# Estimates from a network trained on simulations for possibly hypothetical materials (not simulated directly)

Within ML-DFT-r2SCAN, an amorphous SiO2/HfO2 stack with an oxide layer whose cations are 75% germanium and 25% europium (remark: a learned potential made the glass; this method failed a lab check; the HfO2 is largely crystalline) is found to have a threshold voltage shift of -0.176 V.